Machine-learning estimates for known or invented materials (not calculations):

When monolayer MoSSe (Se side down) on NbS2 is calculated with ML-r2SCAN+rVV10 with HSE06 band edges (remark: this method failed a lab check), the electron Schottky barrier is 1.84 eV.

When a rhombohedral Ba7BiSb7Ti14(11-20) slab [#160] is calculated with ML-r2SCAN+rVV10, the E_surf is 0.84 J m-2.

When trigonal CrGaTaV3W [#164] is calculated with ML-DFT-r2SCAN, the bulk resistivity at room temperature is 52 micro-ohm cm.

We ran ML-DFT-r2SCAN on a neutral missing Sr atom in orthorhombic LaOsSr [#62] (Sr-rich) and found that its energy of formation is 1.51 eV.

When ErAu deposited on Ga2AsSb(001) is calculated with ML-DFT-r2SCAN, the interfacial energy is -0.20 J m-2.

When the GaSb/In0.6875Al0.3125P heterojunction, pseudomorphic on InP(001) is calculated with ML-HSE06 + SOC (remark: this method failed a lab check), the Ec(In0.6875Al0.3125P) - Ec(GaSb) is -0.15 eV.

We ran an ML model of a dielectric-dependent hybrid + SOC on the PbSn0.5Ti0.5O3/Ba0.5Pb0.5SnO3 heterojunction, pseudomorphic on AgTaO3(001) (remark: this method failed a lab check) and found that its Ec(Ba0.5Pb0.5SnO3) - Ec(PbSn0.5Ti0.5O3) is -0.70 eV.

We ran an ML model of a dielectric-dependent hybrid + SOC on the NaTaO3/CaTi0.75Ge0.25O3 heterojunction, pseudomorphic on NaSbO3(001) (remark: this method failed a lab check) and found that its Ev(NaTaO3) - Ev(CaTi0.75Ge0.25O3) is -0.36 eV.